According to ML-r2SCAN+rVV10, the (1 0 1) orthorhombic MgZn3Ga2 surface in Immm has an E_vac − E_F of 4.12 eV.
At the ML-r2SCAN level, largely disordered Zr3Cr on amorphous ZrO2 (remark: a learned potential made the glass) shows an unrelaxed W_sep of 4.37 J m⁻².
According to ML-r2SCAN with HSE06's shift, amorphous Si58Co21Al21 oxide (remark: a learned potential made the glass; this method failed a lab check) has an estimated Tauc bandgap E_g of 4.69 eV.
According to ML-r2SCAN with hybrid band edges, amorphous Sm0.7Zr0.3O1.2N0.3 in contact with InAlAs2 (remark: a learned potential made the glass; this method failed a lab check; 4f levels left out) has a conduction band discontinuity (barrier for electrons) of 1.39 eV.
At the ML-r2SCAN level, trigonal Zr2Ti3Nb2Cu2Si2 in P3 shows a compression modulus of 146 GPa.
At the ML-r2SCAN+rVV10 level, Bi(0001) on CeO2(110) (fluorite structure) (remark: this method failed a lab check) shows a reversible work per unit area to separate the interface into two free surfaces of 0.42 J m⁻².
According to ML-r2SCAN+rVV10, 27.4La2O3-40.8TiO2-31.8SiO2 glass (mol%) (remark: a learned potential made the glass) has a volumetric mass density of 4.77 g/cm^3.
At the ML-r2SCAN level, orthorhombic Hf3TiSb2 in Immm shows a compression modulus of 121 GPa.